Surrogate-model predictions

| Compound | Functional | Work of separation [J/m²] |
|---|---|---|
| F$\bar{4}$3m BN (111)A on P312 SrGeTeO$_{6}$ (0001) | ML-r2SCAN+rVV10 | 1.2 |